Machine-learning estimates for materials that may not exist (not simulated directly).

With ML-r²SCAN, we obtain for Hg8Te7S (F-43m, No. 216) an E_f of -0.19 eV per atom.
Calculations on V3ZnO7 (P-1, No. 2) with ML-r2SCAN+U yield an E_f of -2.29 eV per atom.
Calculations on Sr5Lu4SnO13 (C2/c) with ML-r2SCAN0 yield an E_f of -3.26 eV per atom.
Calculations on Bi6Al3Sr8K3P4 (P63mc, No. 186) with ML-r2SCAN+rVV10 yield an E_f of -0.95 eV per atom.
With ML-r²SCAN, we obtain for Ir2Ga9 (P41) an E_f of -0.31 eV per atom.
With ML-r²SCAN, we obtain for Zn11Mn3 (Cmmm, No. 65) an E_f of -0.06 eV per atom.
Calculations on SnPd7Sb2 (P21/m, No. 11) with ML-r²SCAN yield an E_f of -0.45 eV per atom.
Calculations on SrTi2Tl3Ga3Se11 (P-1) with ML-r²SCAN yield an E_f of -0.99 eV per atom.
Calculations on Rh2Sr3O7 (Pbcn, No. 60) with ML-r²SCAN yield an E_f of -2.06 eV per atom.
Calculations on VSc5LaN4 (P4/mmm, No. 123) with ML-r²SCAN yield an E_f of -1.48 eV per atom.
Calculations on KLaYThAgPt5 (I4mm) with ML-r²SCAN yield an E_f of -0.93 eV per atom.
Calculations on Pb2Sb2Se4S (P-3m1, No. 164) with ML-HSE06+D3 yield an E_f of -0.42 eV per atom.